Estimates from a network trained on simulations for known or invented materials:

Calculations on amorphous TaGaO4 on GaN with ML-r²SCAN with hybrid band edges (remark: a learned potential made the glass; this method failed a lab check) yield an electron barrier height of 1.58 eV. With ML-DFT (r2SCAN), we obtain for Ba2Au4GaGe3 (Amm2) a plasma frequency of 4.13 eV. With ML-DFT (r2SCAN), we obtain for La1 Sr5 Zn6 (#65) a bulk modulus of 30.8 GPa. With ML-DFT (r2SCAN), we obtain for Al10 Ba3 O20 Pt1 (#129) an average electron effective mass of 4.7 m₀. With ML-r²SCAN+rVV10, we obtain for amorphous As39Te49Se12 (remark: a learned potential made the glass) a dens. of 5.24 g/cm^3. With ML-DFT (r2SCAN), we obtain for F3 O3 Ta2 (#59) a ΔEf of -3.22 eV/atom. Calculations on Ca1 Cd2 O4 Sr1 (#166) (for T = 300 K) with ML-DFT (r2SCAN) yield an isotopically pure lattice thermal conductivity of 6.9 W m-1 K-1. Calculations on Mo19 Si5 (#47) with ML-DFT (r2SCAN) yield a ΔEf of -0.24 eV/atom. Calculations on Co and V on each other's sites in Co3VSe4 (R3m) (charge: 0) with ML-r²SCAN+rVV10 yield an E_f (close antisite pair) of 1.49 eV. Calculations on B2 Fe1 K6 Nd2 O12 Sc1 (#85) with ML-DFT (r2SCAN) yield a shear modulus of 39.2 GPa. With ML-DFT (r2SCAN), we obtain for a neutral vacancy on the Ta sublattice (V(Ta)) in In1 O6 Ra2 Ta1 (#12) (Ta-rich) a defect formation enthalpy ΔHf of 16.41 eV. With ML-r²SCAN+rVV10, we obtain for the interface between Rh(001) and CaMoO₄(112) (remark: this method failed a lab check) an interface separation energy of 1.05 J/m^2. With ML-DFT (r2SCAN), we obtain for barium metatantalate (#12) a mh of 1.99 m₀. With ML-hybrid DFT (HSE06), we obtain for Bi2 S5 Si1 (#4) an electronic part of the relative permittivity (εel) of 7.54. Calculations on a CaSnO₃(001) (Pnma)/BSb(110) (F-43m) stack with ML-r²SCAN+rVV10 with HSE06 band edges yield a band offset VBM(CaSnO₃) − VBM(BSb) of -3.88 eV. Calculations on melt-quenched amorphous Hf-In-Ta-O (cation ratio Hf:In:Ta = 60:33:7) with ML-r²SCAN with HSE06's shift (remark: a learned potential made the glass; this method failed a lab check) yield an estimated optical band gap (Tauc) of 4.30 eV.